Properties predicted by machine learning for materials that may not exist:

[ML-r2SCAN+rVV10] foordite SnNb2O6(100) on top of rhombohedral CdCl2(0001) (remark: this method failed a lab check): separation work = 0.19 J/m2
[ML-HSE06] K2SiO3 (space group Cmce): predicted band gap = 5.74 eV
[ML-r2SCAN] Li4Sr3Si2N6 (space group C2/m): average electron effective mass = 0.80 m_0
[ML-r2SCAN+rVV10 with HSE06 band edges] B1 KF(100)/cubic BaSnO3(100) stack, lattice match 3: barrier height for holes going from KF to BaSnO3 = -2.95 eV
[ML-r2SCAN+rVV10] (10-10) radium telluride surface (space group P63/mmc), from the bulk band edges: VBM depth below vacuum = 4.46 eV
[an ML model of a learned potential] amorphous (SiO2)0.76(SrO)0.24: mass per unit volume = 2.80 g/cm³
[ML-r2SCAN, without spin-orbit coupling, averaged at 300 K, over all directions] Be8Cs8Si16BiAs31 (space group P1): average hole effective mass = 0.81 m_0
[ML-RPBE] (001) Ni3Pd4Sn surface (space group I4/mmm): RPBE ΔE_ads(*H) = -0.18 eV
[ML-r2SCAN with HSE06 band edges] Sr3ZnPtO6 (space group R-3c), Cl on O's site, in the growth that favours it most (remark: further charges may be stable): formation energy for E_F in the middle of the band gap = 2.96 eV
[ML-r2SCAN with HSE06 band edges] YScO2Se (space group P21/m), Ce_Sc center, at the defect's most favorable μ limit (remark: further charges may be stable): formation energy for E_F in the middle of the band gap = 0.56 eV
[ML-r2SCAN+D3] amorphous Si37Sb23Te40 (remark: a learned potential made the glass): E_form = 0.06 eV atom⁻¹
[ML-r2SCAN] Ir2Zn3Pd5 (space group P4/mmm): predicted band gap = 0.00 eV